Estimates, from a fitted model

For each compound: ML-estimated energy of formation [eV/atom]; ML-estimated volume per atom V₀ [Å³]; ML-estimated thermal conductivity k [W/(m K)]; ML-estimated Debye temperature [K]; ML-estimated melting temperature [kelvin]
cobalt chloride (CoCl3), -0.87 21 1.9 228 520
thallium oxide (Tl8O3), -0.46 24 1.4 107 740
PdN2O6, -0.33 12.6 3.4 245 530
magnesium manganese iron oxide (Mg0.2128Mn0.0022Fe0.762O), -1.83 10.0 6.0 523 1800
Li6Ba3Br6N14, -0.86 18.0 1.4 241 800
cesium rubidium cerium chloride (Cs2RbCeCl6), -2.47 38 0.67 155 1100
LiZn2 intermetallic, -0.19 15.0 76 334 830
manganese indium chloride (MnInCl5), -1.40 26 1.1 186 700
MnP2H2O7, -2.14 10.9 2.0 426 840
Pr2SeS2, -2.42 25 2.0 273 1900
Y9Dy2Li2I3O16, -3.47 16.4 2.1 351 2100
AlRbSi2O6, -3.14 14.5 2.8 496 1600
LaGdO3, -3.78 15.5 2.1 384 2500
K4TiIrBr12, -1.39 31 0.44 129 730
CoP2S4, -0.35 20 3.8 260 810
nickel oxide (Ni2O) [Pn-3m, no. 224], -0.60 10.1 22 373 1500
gallium silicide (GaSi), -0.01 19.1 10 387 710
lithium lanthanum oxide (LiLaO2), -3.13 13.4 2.9 406 1900
NaIn3 intermetallic, -0.19 26 53 166 590
lithium copper fluoride (Li2CuF4), -2.65 10.3 2.6 456 960
Ge2Ru [Pa-3, no. 205], -0.25 15.5 5.7 416 1500
TiPd2 intermetallic, -0.58 15.1 25 298 1700
erbium cobalt hydride (ErCoH5), -0.37 8.0 6.0 427 1000
lithium tin chloride (Li2SnCl6), -1.59 23 1.4 219 650